Machine-learning estimates, not calculations

film of ytterbium(110) on copper(100) | estimated r2SCAN+rVV10 | work of separation (WoS): 2.13 J/m^2
Fm-3m Al(100) on P-3m1 Ge2As2Te5(0001) | estimated r2SCAN+rVV10 (remark: this method failed a lab check: work of separation) | work of separation (WoS): 0.69 J/m^2
film of gallium arsenide (110) on nickel oxide (100) | estimated r2SCAN+rVV10 | work of separation (WoS): 0.7 J/m^2
film of LaCd(111) on ThIr5(0001) | estimated r2SCAN+rVV10 | work of separation (WoS): 5.03 J/m^2
P213 RhSi(110) on I4/mcm Mo2B(101) | estimated r2SCAN+rVV10 | work of separation (WoS): 4.57 J/m^2
film of digallium pentatelluride (121) on silicon diselenide (010) | estimated r2SCAN+rVV10 | work of separation (WoS): 0.19 J/m^2
film of hexagonal niobium nitride (10-10) on palladium monogermanide (011) | estimated r2SCAN+rVV10 | work of separation (WoS): 1.21 J/m^2
film of niobium arsenide (101) on tantalum phosphide (103) | estimated r2SCAN+rVV10 | work of separation (WoS): 2.12 J/m^2